Neither calculated nor measured, every value below is a machine-learned model's estimate of what the named method would find. Some random noise has been added.

The neutral-pair binding energy (positive when the pair is more stable than its separate neutral parts) that ML-predicted HSE06 assigns to monolayer MoTe2 containing P at a site normally held by Mo and one vanadium atom adsorbed on the sheet as nearest neighbours is about 3.3 eV.
As for the C_i defect placed at the Ca5Si3-on-Ge(111) interface (remark: an idealized interface), the best-site segregation energy with ML-predicted r2SCAN comes out at about -1.4 eV.
Density functional theory with ML-predicted HSE06 puts the pairing energy (isolated neutral defects minus neutral pair, positive if bound) for the Cd-on-Si substitution in the first coordination shell of the Sc_i defect in silicon at 2.1 eV.
The ML-predicted r2SCAN+rVV10 data give the relaxed separation work for Cu(111) bonded to IrO2(101) (rutile structure) with Al impurities at 8.2e14 cm⁻² in between (remark: this method has passed no lab check, and failed one on pairs that react) as 1.9 J/m2.
As for the As_O substitutional defect and B at an interstitial site in adjacent positions in the crystalline InGaZnO4, with Ga and Zn ordered in rows lattice (remark: all defects neutral), the pair binding energy with ML-predicted HSE06 comes out at 1.8 eV.
We report the ML-predicted r2SCAN relaxed work of separation for Co(0001) on SiO2(0001) (quartz structure) with 1.3e15 H atoms per square centimetre where the two meet (remark: not checked against measurements) as 0.2 J/m².
Property: pairwise binding energy; system: the nearest-neighbour configuration of Ga at a site normally held by Ge and a single Cr interstitial in SiGe (F-43m) (remark: all defects neutral); ML-predicted HSE06 value: 1.27 eV.
For an interface between La2Ni3 and Si(110) containing a single Fe interstitial (remark: an idealized interface), ML-predicted r2SCAN gives the interface segregation energy as -1.8 eV.
Estimated dopant segregation energy (positive if the dopant prefers the semiconductor interior to every interface site) for S on the Ge sublattice at the interface that Ge(001) forms with Ir (remark: an idealized interface) (ML-predicted r2SCAN): -2.6 eV.
The work of separation (relaxed, with the impurity staying on whichever surface gives the lower energy) obtained with ML-predicted r2SCAN for an overlayer of Sn(100) on Mo-ended Mo2B(001) (CuAl2 structure) with O at a dose of 3.8e14 cm^-2 at the buried interface (remark: not checked against measurements) is 1.46 J/m2.
Our ML-predicted HSE06 estimate of the pairing energy (isolated neutral defects minus neutral pair, positive if bound) for the nearest-neighbour configuration of As occupying one P site and an interstitial F atom in zinc-blende GaP is about 0.5 eV.
When SiGe, ordered as zinc blende (the real alloy is random) with Y substituting for Si sitting right next to interstitial Na is treated with ML-predicted HSE06, the neutral complex binding energy is 1.96 eV.
